# Learned estimates of DFT results (not calculations)

## zirconium thallium rhenium fluoride ZrTl2ReF10 (Pbcn)
ML-r2SCAN+U results
log moment slope with log volume: -0.04

## hafnium vanadium sulfide Hf2VS6 (P-1)
ML-r2SCAN+rVV10 results
log moment slope with log volume: 0.25